Estimates, from a fitted model

Columns: ML-estimated lattice constant a [Å]; ML-estimated formation enthalpy [eV/atom]; ML-estimated bulk modulus [GPa]; ML-estimated thermal conductivity [W/(m K)]
CuK₃Se₂ (R3̄c) = 7.79 -1.1 20 1.31
Ba₃AlO₄Cl (I4/mcm) = 7.57 -3.2 71 1.44
Pb₁.₆₄La₀.₃₆CrWO₆ (Fm3̄m) = 7.39 -2.1 120 1.38
As₀.₈₃Sb₀.₁₇ (R3̄m) = 3.938 -0.02 46 5.8
Sm₀.₉Lu₀.₁B₂Rh₃ (P6/mmm) = 5.675 -0.72 220 20.6
PrRu₅Bi (P6₃/mmc) = 6.065 -0.03 170 8.1
Na₈N₂Se (I4₁md) = 7.27 -0.37 30 1.87
Nb₀.₆₄Ta₀.₃₆BO₄ (I4₁/amd) = 6.43 -2.9 280 13.6
Nd₂Sc₂O (P4/mmm) = 4.393 -1.3 70 11.4
Ta₃Ru₅B₂ (P4/mbm) = 7.27 -0.56 310 21.4
CaYMo₂O₇ (Fd3̄m) = 9.58 -2.8 130 2.96
Al₅HS₈ (P6₃mc) = 7.25 -1.2 58 2.75
Cl₂O₅ (P6₃/mmc) = 7.14 -0.03 11 2.31
KLi3SiO4 (I41/a) = 8.78 -2.6 63 2.02
TaMnGe (P-62m) = 6.37 -0.35 180 5.8
Sr₀.₁₇₅Cd₀.₂₇₃Pb₀.₅₅₂Cl₀.₀₆F₁.₉₄ (Fm3̄m) = 6.54 -2.7 62 0.63
Sc2Ti3Cd3O12 (Ia-3d) = 11.18 -2.9 150 2.75
PrCdAgP₂ (P3̄m1) = 4.288 -0.75 69 1.85
Mo4Sc11 (Fm-3m) = 6.92 -0.06 78 11.8
CuBi₀.₈Pb₀.₂TeO (P4/nmm) = 4.129 -0.64 66 0.74
RbMnNbO₄ (P4₃22) = 6.256 -2.6 75 1.53
LaGa₀.₄Si₁.₆ (I4₁/amd) = 4.790 -0.72 79 15.4
MnCoGeO (Fm3̄m) = 4.889 -0.9 120 5.5
F₁₂H₂Sm₇ (P6̄) = 7.58 -3.5 76 2.48